Predictions of a model fitted to DFT for possibly hypothetical materials (not first-principles results).

ML-r2SCAN predicts that Sr3Hf2Nb2O12 (R-3m) has a longitudinal sound speed of 7.03 km/s.

ML-r2SCAN gives EuNi₂Sb₂ (I4/mmm, tetragonal) a longitudinal sound speed of 3.96 km/s.

ML-r2SCAN gives Cu3Ni8 (C2/m) a longitudinal sound speed of 5.89 km/s.

ML-r2SCAN+U gives ClH5VC2O7 (P21/m) a longitudinal sound speed of 4.58 km/s.

ML-r2SCAN predicts that HfIr₁₆Nb₂₁Pd₇ (R3m, rhombohedral) has a longitudinal sound speed of 5.19 km/s.

ML-r2SCAN predicts that Ca₄RuSi (Cm, monoclinic) has a longitudinal sound speed of 4.24 km/s.

ML-r2SCAN predicts that Ti5ZnAl4 (P4/mmm) has a longitudinal sound speed of 7.19 km/s.

ML-r2SCAN predicts that Cu12NiIrRu2 (P4/mmm) has a longitudinal sound speed of 5.04 km/s.

ML-r2SCAN gives GaHf₃ (Pm-3n, cubic) a longitudinal sound speed of 3.99 km/s.

ML-r2SCAN+U gives Au₂F₈Zn (P2₁/c, monoclinic) a longitudinal sound speed of 2.74 km/s.

ML-r2SCAN gives GeMg₂SbY (P4/nmm, tetragonal) a longitudinal sound speed of 4.91 km/s.

ML-r2SCAN predicts that Ba₂CuP₂Pd (P-6m2, hexagonal) has a longitudinal sound speed of 4.50 km/s.